Formula; Method; Remark; Vth change [V]
a-SiO2/a-HfO2 (oxide layer: 50% Al + 50% Ta); ML-r2SCAN meta-GGA; "a learned potential made the glass; this method failed a lab check; the HfO2 is largely crystalline"; 0.065